Ag₉Cr₅Si₂O₁₆ (P1̄); ML-r²SCAN+U; E(lowest non-FM order) − E(FM): -6 meV per magnetic atom
CrMnB₄ (Pmma); ML-r2SCAN; E(lowest non-FM order) − E(FM): -29 meV per magnetic atom
Nb₂Mn (I4/mmm); ML-r2SCAN; E(lowest non-FM order) − E(FM): -3 meV per magnetic atom
CuCoO₃ (R3); ML-HSE06; E(lowest non-FM order) − E(FM): -18 meV per magnetic atom
CaNi2Al (Fm-3m); ML-r2SCAN; E(lowest non-FM order) − E(FM): 1 meV per magnetic atom
Mn₂VGeSe₄O (P1); ML-r²SCAN+rVV10; E(lowest non-FM order) − E(FM): -94 meV per magnetic atom
K₂TlGdBr₆ (C2); ML-r2SCAN; E(lowest non-FM order) − E(FM): -1 meV per magnetic atom
Ca₂NbMoO₆ (P2₁/c); ML-r²SCAN+U; E(lowest non-FM order) − E(FM): -43 meV per magnetic atom